Estimates for ideal, clean interfaces

Crystal & Functional & Remark & Ideal work of separation [J/m²] \\
\hline
hexagonal Hf (0001) on cubic CdTe (100) & ML-r2SCAN+rVV10 & this method failed a lab check: work of separation & 1.97 \\
hexagonal TaB2 (10-11) on hexagonal SrPd5 (11-21) & ML-r2SCAN+rVV10 & - & 3.03 \\
α-Pt2Si (112) on orthorhombic Pd7Se4 (110) & ML-r2SCAN+rVV10 & - & 2.54 \\
Fd-3m NdMg2(100) on P4/mmm Ba2Nb5O9(001) & ML-r2SCAN+rVV10 & - & 2.03 \\
Sn (100) bonded to Pd-terminated PdCoO2 (0001) & ML-r2SCAN+rVV10 & this method has passed no lab check, and failed one on pairs that react & 3.87 \\
hexagonal VB2 (10-11) on hexagonal AuSn (10-10) & ML-r2SCAN+rVV10 & - & 1.63 \\
cubic TiN (100) on cubic CuI (100) & ML-r2SCAN+rVV10 & this method failed a lab check: work of separation & 0.75 \\
I4/mmm ZrAl3(001) on P63mc ZnS(10-10) [4H polytype] & ML-r2SCAN+rVV10 & this method failed a lab check: work of separation & 1.26 \\
hexagonal ZnS (10-10) on orthorhombic CuSbS2 (001) & ML-r2SCAN+rVV10 & - & 0.61 \\
C15 HfMo2 (111) on cubic CdTe (100) & ML-r2SCAN+rVV10 & this method failed a lab check: work of separation & 2.73 \\
C2/m CoGe(001) on P63mc CdBr2(0001) & ML-r2SCAN+rVV10 & this method failed a lab check: work of separation & 0.79 \\
cubic SrHg (110) on β-W (100) & ML-r2SCAN+rVV10 & - & 2.4 \\
Fm-3m Ag(111) on I4/mmm NbPd3(101) & ML-r2SCAN+rVV10 & - & 2.85 \\
C49 ZrSi2 (001) on β′-NbRu (101) & ML-r2SCAN+rVV10 & - & 4.12 \\
tetragonal TaMoN (001) on c-BN (111)B & ML-r2SCAN+rVV10 & this method failed a lab check: work of separation & 1.46 \\
Fm-3m ScSb(100) on Fm-3m Co2MnGe(111) & ML-r2SCAN+rVV10 & - & 2.73 \\
tetragonal Sr3Ti2O7 (001) on orthorhombic AlInN2 (100) [wurtzite (11-20)] & ML-r2SCAN+rVV10 & - & 2.46 \\
hexagonal PtSb (10-11) on tetragonal Ti4O5 (100) & ML-r2SCAN+rVV10 & - & 2.91 \\
Cd (0001) bonded to WB (112) & ML-r2SCAN+rVV10 & this method has passed no lab check, and failed one on pairs that react & 1.74 \\
La(001) on B-ended YB2(0001) (aluminium diboride structure) & ML-r2SCAN+rVV10 & this method has passed no lab check, and failed one on pairs that react & 4.46 \\
tetragonal Nb5Se4 (110) on orthorhombic BaBr2 (100) & ML-r2SCAN+rVV10 & this method failed a lab check: work of separation & 0.4 \\
C2/c YNbO4(010) on P-31m InSiTe3(0001) & ML-r2SCAN+rVV10 & - & 0.31 \\
hexagonal Nb2GaC (0001) on cubic BaSnO3 (110) & ML-r2SCAN+rVV10 & this method failed a lab check: work of separation & 3.65 \\
cubic LuNiSb (110) on chalcopyrite-type CuPN2 (101) & ML-r2SCAN+rVV10 & - & 2.6 \\